At the ML-r2SCAN+rVV10 with HSE06 band edges level, a tetragonal BaS3(100)/orthorhombic Sr2SnS4(010) junction shows a valence offset (film less substrate) of 0.4 eV.
At the ML-r2SCAN+rVV10 with HSE06 band edges level, a cubic CaF2(111)/cubic BaSnO3(110) junction shows a valence offset (film less substrate) of -2.5 eV.
At the ML-r2SCAN+rVV10 with HSE06 band edges level, P-3m1 CaMg2N2(0001) on I-42d AgGaSe2(110) shows a valence offset (film less substrate) of 0.2 eV.
At the ML-r2SCAN+rVV10 with HSE06 band edges level, a tetragonal CaWO4(001)/Li2S3(010) (Cmc21) junction shows a valence offset (film less substrate) of -2.9 eV.
According to ML-r2SCAN+rVV10 with HSE06 band edges, an InSe(0001) (P-6m2)/trigonal Mg3Sb2(10-11) junction has a valence offset (film less substrate) of -1.5 eV.
According to ML-r2SCAN+rVV10 with HSE06 band edges, a tetragonal Cu2WS4(001)/monoclinic ZrMo2O8(001) junction has a valence offset (film less substrate) of 2.5 eV.
According to ML-r2SCAN+rVV10 with HSE06 band edges, a cubic NaCl(110)/cubic NbFeSb(100) junction, fit 2 has a valence offset (film less substrate) of -4.5 eV.
At the ML-r2SCAN+rVV10 with HSE06 band edges level, an InSe(0001) (P-6m2)/rhombohedral MgTiO3(01-12) junction shows a valence offset (film less substrate) of 1.9 eV.
At the ML-r2SCAN+rVV10 with HSE06 band edges level, a tetragonal ZnSnAs2(101)/cubic C(111) junction shows a valence offset (film less substrate) of 1.1 eV.
At the ML-r2SCAN+rVV10 with HSE06 band edges level, Pnma CaZrO3(010) on Pm-3m BaSnO3(100) shows a valence offset (film less substrate) of 0.0 eV.
At the ML-r2SCAN+rVV10 with HSE06 band edges level, Fm-3m MgO(100) on Cmcm Ta3N5(001) shows a valence offset (film less substrate) of -2.0 eV.
At the ML-r2SCAN+rVV10 with HSE06 band edges level, a cubic Li3NbO4(110)/cubic BP(110) junction shows a valence offset (film less substrate) of -2.9 eV.
According to ML-r2SCAN+rVV10 with HSE06 band edges, an orthorhombic DyCl3(021)/cubic InP(100) junction (remark: 4f levels left out) has a valence offset (film less substrate) of -3.2 eV.
According to ML-r2SCAN+rVV10 with HSE06 band edges, a cubic HoN(100)/cubic CaO(100) junction (remark: 4f levels left out) has a valence offset (film less substrate) of 2.3 eV.
According to ML-r2SCAN+rVV10 with HSE06 band edges, an orthorhombic KAuO2(011)/cubic Si(110) junction, fit 4 has a valence offset (film less substrate) of -1.5 eV.
According to ML-r2SCAN+rVV10 with HSE06 band edges, an orthorhombic Rb2S3(010)/rhombohedral MoS2(0001) junction has a valence offset (film less substrate) of 0.4 eV.
According to ML-r2SCAN+rVV10 with HSE06 band edges, Pmc21 ScAlN2(010) [wurtzite (10-10)] on Fm-3m BaO(100) has a valence offset (film less substrate) of 1.1 eV.
At the ML-r2SCAN+rVV10 with HSE06 band edges level, a hexagonal Si3N4(10-10)/hexagonal GaN(0001)A junction shows a valence offset (film less substrate) of 0.2 eV.
According to ML-r2SCAN+rVV10 with HSE06 band edges, a tetragonal MgAs4(100)/orthorhombic AgCuS(010) junction, fit 2 has a valence offset (film less substrate) of 0.0 eV.
According to ML-r2SCAN+rVV10 with HSE06 band edges, a cubic TiCoSb(110)/monoclinic SrBi2O4(100) junction has a valence offset (film less substrate) of 2.6 eV.
At the ML-r2SCAN+rVV10 with HSE06 band edges level, Cmc21 Al4CO4(010) on I41/a BaWO4(001) shows a valence offset (film less substrate) of 1.1 eV.
At the ML-r2SCAN+rVV10 with HSE06 band edges level, P42/mnm GeO2(110) on P21/c SrBiO3(011) shows a valence offset (film less substrate) of -2.6 eV.
According to ML-r2SCAN+rVV10 with HSE06 band edges, a cubic KCl(100)/monoclinic SrSiO3(10-1) junction has a valence offset (film less substrate) of 0.1 eV.
At the ML-r2SCAN+rVV10 with HSE06 band edges level, Pbam PbZrO3(100) on Pnma TaVO5(100) shows a valence offset (film less substrate) of 2.4 eV.
At the ML-r2SCAN+rVV10 with HSE06 band edges level, a trigonal GeO2(10-10)/cubic GaAs(110) junction shows a valence offset (film less substrate) of -3.3 eV.
According to ML-r2SCAN+rVV10 with HSE06 band edges, a tetragonal Na2HgO2(110)/cubic InP(100) junction has a valence offset (film less substrate) of -1.9 eV.
According to ML-r2SCAN+rVV10 with HSE06 band edges, Pm-3m Ca3SnO(100) on Pna21 CdP2(100) has a valence offset (film less substrate) of 2.0 eV.
According to ML-r2SCAN+rVV10 with HSE06 band edges, an orthorhombic Gd3NbO7(100)/cubic Ca2Ta2O7(100) junction, fit 2 (remark: 4f levels left out) has a valence offset (film less substrate) of -1.3 eV.
According to ML-r2SCAN+rVV10 with HSE06 band edges, a GaSe(0001) (P63/mmc)/cubic BaF2(111) junction has a valence offset (film less substrate) of 3.6 eV.
According to ML-r2SCAN+rVV10 with HSE06 band edges, a trigonal La2O3(0001)/orthorhombic K2PtS2(001) junction has a valence offset (film less substrate) of -2.7 eV.
According to ML-r2SCAN+rVV10 with HSE06 band edges, P42/nmc ZrO2(100) on Pnma SrSnO3(001) has a valence offset (film less substrate) of 0.1 eV.
At the ML-r2SCAN+rVV10 with HSE06 band edges level, Fm-3m NaF(100) on I-42d CuGaS2(110) shows a valence offset (film less substrate) of -4.2 eV.